Estimates, from a fitted model

For each compound: ML-estimated enthalpy of formation from the elements [eV/atom]; ML-estimated Debye temperature [K]; ML-estimated Hill shear modulus [GPa]; ML-estimated volume per atom [Å³]
ordered Al<sub>0.75</sub>In<sub>1.25</sub>O<sub>3</sub> = -2.5 538 85 11.4
Gd<sub>8</sub>O<sub>13</sub>Ru<sub>2</sub>Se<sub>3</sub> = -3.0 325 52 15.2
CoCuO<sub>4</sub> = -0.72 396 41.5 10.7
Ni0.94Mg0.06H1.5 = -0.02 521 53 6.5
CuKTe<sub>2</sub> = -0.55 166 11.5 29
Al<sub>5</sub>Mg<sub>2</sub>Zr = -0.33 520 58 18.2
Mg2MnF8 = -3.3 504 43.5 12.1
C<sub>9</sub>In<sub>2</sub>O<sub>12</sub> = -0.9 181 4.80 17.2
Br<sub>3</sub>Sc = -2.0 165 10.0 30
Br<sub>6</sub>Cs<sub>2</sub>ErNa = -2.2 146 9.3 36
Ir<sub>5</sub>Si<sub>3</sub> = -0.56 309 105 13.6
Ag<sub>2</sub>BeNi<sub>2</sub>Pd<sub>2</sub> = -0.12 292 50 13.3
AlF<sub>13</sub>FeMn<sub>2</sub> = -2.9 393 29.6 12.4
Br<sub>3</sub>KMg = -1.9 190 11.1 29
Ru<sub>2</sub>Yb = -0.26 225 46.6 17.3
In<sub>3</sub>O<sub>28</sub> = -0.18 243 10.9 15.2
OSe<sub>8</sub> = -0.08 151 9.1 27
O<sub>4</sub>RuTa = -2.2 477 97 11.0
Cs<sub>3</sub>F<sub>6</sub>In = -3.0 184 11.6 22
S<sub>0.88</sub>In<sub>1.12</sub> = -0.54 227 19.9 25
GaO<sub>2</sub> = -1.7 580 81 10.3
TlAgSn = 0.00 146 15.0 24
O<sub>2</sub>Sc = -3.3 685 88 10.7
FeO<sub>8</sub>RbS<sub>2</sub> = -1.8 365 25.2 14.2
PdBa0.188Pb0.752O2 = -1.1 251 31.8 15.0
In<sub>2</sub>Si = 0.04 196 17.2 24
Pt<sub>2</sub>S<sub>6</sub> = -0.31 254 29.0 19.2
O<sub>3</sub>Tl = -0.38 235 26.1 13.4
Si<sub>5</sub>Zr<sub>6</sub> = -1.0 474 95 17.9
Ba3Mn6P8O29 = -2.7 432 39.4 12.9
Cs<sub>2</sub>SnI<sub>5.4</sub>Br<sub>0.6</sub> = -1.1 101 5.2 44
CsCuS2 = -0.74 165 8.6 29